ML estimates for known or invented materials

When orthorhombic CdAuZr (Pnma) is calculated with ML-DFT-r2SCAN, the largest principal value of ω_p is 4.6 eV.